Estimated by a model fitted to DFT

CoSi(111) (P2_13)/BP(111)A (F-43m) interface; ML-predicted r²SCAN+rVV10 (remark: this method failed a lab check: work of separation); work of separation (WoS): 3.4 J m-2
Al(100) (Fm-3m)/SrGa4(101) (I4/mmm) interface; ML-predicted r²SCAN+rVV10; work of separation (WoS): 1.7 J m-2
Si(110) (Fd-3m)/Cu2ZnGeSe4(001) (I-42m) interface; ML-predicted r²SCAN+rVV10; work of separation (WoS): 0.9 J m-2
R-3m RbYS2(0001) on Cmcm La3TaO7(110); ML-predicted r²SCAN+rVV10; work of separation (WoS): 0.2 J m-2
PbF4(001) (I4/mmm)/BeS(100) (F-43m) interface; ML-predicted r²SCAN+rVV10; work of separation (WoS): 1.6 J m-2
Ti5Si4(101) (P4_12_12)/HfRu(110) (Pm-3m) interface; ML-predicted r²SCAN+rVV10; work of separation (WoS): 3.8 J m-2
Au(100) (Fm-3m)/BN(110) (F-43m) interface; ML-predicted r²SCAN+rVV10 (remark: this method failed a lab check: work of separation); work of separation (WoS): 0.7 J m-2
Nb3Te(110) (Pm-3n)/CsBr(110) (Pm-3m) interface; ML-predicted r²SCAN+rVV10 (remark: this method failed a lab check: work of separation); work of separation (WoS): 0.7 J m-2
P6422 TaSi2(0001) on P6/mmm YCu5(0001); ML-predicted r²SCAN+rVV10; work of separation (WoS): 4.3 J m-2
Ir(111) on a B-terminated MgB2(10−14) (aluminium diboride type) substrate; ML-predicted r²SCAN+rVV10 (remark: this method has passed no lab check, and failed one on pairs that react); interfacial cleavage energy: 3.6 J m-2
TaIr3(111) (Pm-3m)/V5Si3(101) (I4/mcm) interface; ML-predicted r²SCAN+rVV10; work of separation (WoS): 5.1 J m-2
ThRh3(100) (Pm-3m)/KF(100) (Fm-3m) interface; ML-predicted r²SCAN+rVV10 (remark: this method failed a lab check: work of separation); work of separation (WoS): 0.5 J m-2
Pm-3m TaIr3(100) on I4/mcm Ni2B(101); ML-predicted r²SCAN+rVV10; work of separation (WoS): 5.5 J m-2
CuPd(110) on a TiO2(001) (anatase structure) substrate; ML-predicted r²SCAN+rVV10 (remark: this method failed a lab check: a work of adhesion's change between two substrates); interfacial cleavage energy: 1.2 J m-2
YAg(111) (Pm-3m)/Co(111) (Fm-3m) interface; ML-predicted r²SCAN+rVV10; work of separation (WoS): 2.8 J m-2
Nb3Si2(100) (P4/mbm)/HgCdTe2(100) (P-4m2) [zincblende (110)] interface; ML-predicted r²SCAN+rVV10 (remark: this method failed a lab check: work of separation); work of separation (WoS): 2 J m-2
Nb(100) (Im-3m)/K2PdCl4(001) (P4/mmm) interface; ML-predicted r²SCAN+rVV10 (remark: this method failed a lab check: work of separation); work of separation (WoS): 2.2 J m-2
TaS3(10-1) (P2_1/m)/ZrB2(10-11) (P6/mmm) interface; ML-predicted r²SCAN+rVV10; work of separation (WoS): 1.1 J m-2
LaCuO3(01-12) (R-3c)/YI3(0001) (R-3) interface; ML-predicted r²SCAN+rVV10 (remark: this method failed a lab check: work of separation); work of separation (WoS): 0.3 J m-2
SrWO4(001) (I4_1/a)/BaSb2O6(10-12) (P-31m) interface; ML-predicted r²SCAN+rVV10; work of separation (WoS): 1 J m-2
Ba2Nb5O9(001) (P4/mmm)/CaTi2O4(021) (Cmcm) interface; ML-predicted r²SCAN+rVV10; work of separation (WoS): 2.2 J m-2
Ga(010) on a CaF2(111) (fluorite type) substrate; ML-predicted r²SCAN+rVV10 (remark: this method failed a lab check: a work of adhesion's change between two substrates); interfacial cleavage energy: 0.3 J m-2
PbTe(110) (Fm-3m)/Ag2GeO3(011) (P2_12_12_1) interface; ML-predicted r²SCAN+rVV10; work of separation (WoS): 1.4 J m-2
SrHg(111) (Pm-3m)/Fe3Al(100) (Fm-3m) interface; ML-predicted r²SCAN+rVV10; work of separation (WoS): 2 J m-2
P42/mnm IrO2(110) on P63/mmc Ru(10-11); ML-predicted r²SCAN+rVV10; work of separation (WoS): 3.2 J m-2
CuZn(110) on a Ti-terminated CaTiO3(010) (orthorhombic perovskite type) substrate; ML-predicted r²SCAN+rVV10 (remark: this method failed a lab check: a work of adhesion's change between two substrates); interfacial cleavage energy: 0.9 J m-2
TaRu(101) (P4/mmm)/Bi2Te2Se(0001) (R-3m) interface; ML-predicted r²SCAN+rVV10 (remark: this method failed a lab check: work of separation); work of separation (WoS): 1.5 J m-2
CaTi2O4(010) (Cmcm)/In(101) (I4/mmm) interface; ML-predicted r²SCAN+rVV10; work of separation (WoS): 1.4 J m-2
I4/m Nb5Se4(100) on P-3m1 Nd2O2Se(0001); ML-predicted r²SCAN+rVV10 (remark: this method failed a lab check: work of separation); work of separation (WoS): 0.5 J m-2
SiO2(10-10) (P3_221)/SrMnO3(111) (Pm-3m) interface; ML-predicted r²SCAN+rVV10; work of separation (WoS): 3.1 J m-2
HoTl(110) (Pm-3m)/TiAl3(001) (I4/mmm) interface; ML-predicted r²SCAN+rVV10; work of separation (WoS): 2.5 J m-2
I4/mcm Cr5B3(101) on Pnma SrRuO3(010); ML-predicted r²SCAN+rVV10; work of separation (WoS): 4.8 J m-2